Machine-learning estimates, not calculations

Formula & Method & Work of separation [J/m²] \\
\hline
cubic RbAu(100) on top of orthorhombic SrZrO$_{3}$(101) & ML-estimated r²SCAN+rVV10 & 0.78 \\